Formula; Symmetry; System; Method; Result
As1 F6 Ge1 H6 N3; R-3m; -; ML-r2SCAN+rVV10 shifted to the HSE06 gap; direct absorption onset at α = 10 μm⁻¹ 7.09 eV
Au1 Ir2 Mg2 Pt1 Y3; Amm2; -; ML-r2SCAN; interband ε2 averaged over 800–2500 nm 40.8
CaMgNpO4F; C2/c; -; ML-r2SCAN+SOC; spin splitting of the conduction band 0.0 meV
Cu2 Fe1 In3 La1 Sc2; P4/mmm; -; ML-r2SCAN; visible light transmittance of a 10 nm film 27.7 %
Al3 Fe2 La6 Sn1; P21/m; -; ML-r2SCAN; Poisson's ratio 0.295
La2 Mg2 Te5; Cmc21; -; ML-r2SCAN+rVV10; electron effective mass along the c axis 1.04 mₑ
Co6 F11 O1; Amm2; -; ML-r2SCAN+U shifted to the HSE06 gap; ideal solar cell efficiency for a 0.5 μm thick absorber with direct absorption only 6.9 %
Ba3 P4 Rh2; C2/m; -; ML-r2SCAN; imaginary part of the interband dielectric function at 5 eV 6.43
Mg2 Pt4 Sr1 Ta3; P-4m2; -; ML-r2SCAN; imaginary part of the interband dielectric function at 1.5 eV 21.8
Ba1 O5 Pr2 Zn1; I4/mcm; at 300 K; ML-r2SCAN; median phonon group velocity (heat-carrying modes) 2.65 km s⁻¹
Cr3 Fe1 Ru11 V11; R-3m; -; ML-r2SCAN; imaginary part of the interband dielectric function at 2 eV 41.5
F29 Fr9 Hg4 Rb12; P-31m; -; ML-r2SCAN shifted to the HSE06 gap+SOC; estimated blueshift of the absorption onset from the bandgap 0.982 eV